# A fitted model's guesses for materials that may not exist (not first-principles results)

InAs–InGaP (In fraction 0.9375) heterointerface, (110) orientation, at the in-plane lattice constant of In₀.₅Al₀.₅Sb; ML-HSE06 + spin-orbit coupling (remark: this method failed a lab check); hole barrier from the first layer into the second 0.17 eV
Ce(001)/bixbyite-type Sc₂O₃(110) interface; ML-r2SCAN+rVV10 with HSE06 band edges; electron barrier 1.16 eV
ordered Sr₀.₈Ca₀.₂Te in No. 87; ML-r2SCAN+rVV10; bulk modulus 38.0 GPa
Cs₄VS₅ in No. 12; ML-r2SCAN+rVV10; mean linear thermal expansion at 300 K 27.4 ppm/K
Rb₃Tl₃ReMoS₁₆ in No. 100, Vac_S, in the growth environment that most promotes this defect; ML-r2SCAN+rVV10 with HSE06 band edges (remark: further charges may be stable); formation energy with Fermi level in mid gap 0.29 eV
Sr₃SnO₄ in No. 31; ML-r2SCANh (remark: without LO-TO splitting); highest zone-center phonon frequency 547 cm-1
Pt(001)/Ta-terminated CuAl2-type Ta₂B(001) interface; ML-r2SCAN+rVV10 (remark: this method failed a lab check); work of separation 6.30 J/m²
Pb₃WN₄(100) in No. 217, from the bulk band edges; ML-HSE06 hybrid DFT; ionization energy 4.91 eV